Machine-learning estimates, not calculations

| compound | space group | system | method | result |
|---|---|---|---|---|
| α-Al2O3 | R-3c | nearest-neighbour pair of a vacancy on the O sublattice and Li at a site normally held by Al | ML-HSE06 | binding energy (positive if they attract) (Li_Al(0) + v_O(+2) → Li_Al–v_O(+2)) 1.29 eV |
| polar orthorhombic HfO2 | Pca21 | manganese atom at an interstitial site beside substitutional tungsten on the hafnium sublattice | estimated HSE06 | stabilization energy of the pair in W_Hf(+2) + Mn_i(+4) → W_Hf–Mn_i(+6) -1.02 eV |
| zinc-blende GaAs | F-43m | B atom occupying a Ga site next to Be replacing a Ga atom | ML-predicted HSE06 | binding energy of the complex formed via B_Ga(0) + Be_Ga(-1) → B_Ga–Be_Ga(-1) -0.07 eV |
| Hf0.5Zr0.5O2 in hafnia's polar orthorhombic form, with Hf and Zr in alternate (001) planes | - | nearest-neighbour pair of Al on the Hf sublattice and an empty Zr lattice site | ML-estimated HSE06 | binding energy with the Fermi level at the host's own trapped hole's level 0.9 eV |
| monoclinic ZrO2 | - | first-neighbour pair formed by one Hf atom in place of a host Zr atom and C substituting for Zr | ML-HSE06 | neutral-state association energy 0.09 eV |
| beta-Ga2O3 | - | substitutional C on the O site adjacent to one Re atom in place of a host Ga atom | surrogate HSE06 | pair binding energy at total charge 0 1.66 eV |
| bulk hexagonal BN | - | B vacancy with Ga occupying one B site as its nearest neighbour | ML-estimated HSE06 | binding energy (positive if they attract) (Fermi level at the valence band's top) 2.3 eV |
| wurtzite AlN | - | vacancy of Al next to interstitial N | estimated HSE06 | binding energy of the pair in charge state +2 3.84 eV |
| 4H-SiC | - | single Sr atom replacing C and Al at a site normally held by Si side by side | ML-predicted HSE06 | binding energy of the -1 complex 0.67 eV |
| zinc-blende InP | F-43m | nearest-neighbour configuration of Mo at a site normally held by In and As substituting for In | ML-HSE06 | fixed-charge binding energy for As_In(+1) + Mo_In(+1) → As_In–Mo_In(+2) 0.07 eV |
| bixbyite In2O3 | - | Be atom occupying an In site paired with substitutional Sr on the In sublattice | ML-HSE06 | binding energy of the -2 complex 0 eV |
| rutile SnO2 | - | V_Sn-Cr_i pair | estimated HSE06 | binding energy (positive if they attract) (v_Sn(-1) + Cr_i(+1) → v_Sn–Cr_i(0)) 5.94 eV |